Output of a DFT surrogate for possibly hypothetical materials (not calculations):

ML-DFT-HSE06 run on Li4Ce3MgAs2N4 (C2/m, no. 12) finished: high-frequency dielectric constant ε∞ = 10.4
ML-r2SCAN and PBEsol+U run on AgBiS2 (silver bismuth sulfide) (R3m, no. 160) finished: high-frequency dielectric constant ε∞ = 13.9
ML-DFT-r2SCAN run on CuSbO2I (P2221, no. 17) finished: optical dielectric constant calculated with r2SCAN = 6.42
ML-DFT-r2SCAN run on SrCaLaSbO6 (I-4) finished: optical dielectric constant calculated with r2SCAN = 3.85
ML-r2SCAN and r2SCAN+rVV10 run on HgAl2Se4 (I-4) finished: high-frequency dielectric constant ε∞ = 6.39
ML-DFT-r2SCAN run on Pb2HgS3 (P-3m1) finished: optical dielectric constant calculated with r2SCAN = 12.8
ML-DFT-HSE06 run on Co5CrO8 (P42/mmc, no. 131) finished: high-frequency dielectric constant ε∞ = 5.15
ML-DFT-HSE06 run on SrCaMnTiO6 (P21, no. 4) finished: high-frequency dielectric constant ε∞ = 5.77
ML-DFT-HSE06 run on Be4BPS4 (Pmn21, no. 31) finished: high-frequency dielectric constant ε∞ = 5.58
ML-HSEsol run on RaCdO2 (R-3m, no. 166) finished: high-frequency dielectric constant ε∞ = 4.01
ML-DFT-r2SCAN run on Mg23Zn8NiS32 (P-42m, no. 111) finished: optical dielectric constant calculated with r2SCAN = 4.29
ML-r2SCAN+rVV10 and HSE06 run on Rb2Sr3Mn2Sb2P2 (P-1, no. 2) finished: high-frequency dielectric constant ε∞ = 7.06
ML-DFT-r2SCAN run on LiHoO2 (I41/amd, no. 141) finished: optical dielectric constant calculated with r2SCAN = 3.60
ML-DFT-r2SCAN run on Dy4Y4In7PdO24 (C2/c, no. 15) finished: high-frequency dielectric constant ε∞ = 4.55
ML-DFT-r2SCAN run on RbMgAlF6 (P321, no. 150) finished: optical dielectric constant calculated with r2SCAN = 1.88
ML-DFT-HSE06 run on Cs3NbO4 (Pnma, no. 62) finished: high-frequency dielectric constant ε∞ = 2.78
ML-DFT-HSE06 run on CsMn4O8 (C2/m, no. 12) finished: high-frequency dielectric constant ε∞ = 4.36
ML-r2SCANh run on Ag2ZnSiTeSe3 (P1, no. 1) finished: high-frequency dielectric constant ε∞ = 6.88
ML-DFT-HSE06 run on SrBiO(BO3) (Pnma, no. 62) finished: high-frequency dielectric constant ε∞ = 3.59
ML-r2SCAN and r2SCAN+rVV10 run on RbLuTe2 (R-3m) finished: high-frequency dielectric constant ε∞ = 5.86
ML-DFT-r2SCAN run on CdSiN2 (Pna21, no. 33) finished: optical dielectric constant calculated with r2SCAN = 5.31
ML-r2SCAN and r2SCAN+rVV10 run on ZnCu2SiTeS4 (C2/c, no. 15) finished: high-frequency dielectric constant ε∞ = 8.5
ML-r2SCAN+U+rVV10 and HSE06 run on BaBr2 (barium bromide) (P-3m1, no. 164) finished: high-frequency dielectric constant ε∞ = 2.96
ML-DFT-r2SCAN run on Mg2Ga4O2S5Cl2 (P-3m1, no. 164) finished: optical dielectric constant calculated with r2SCAN = 4.22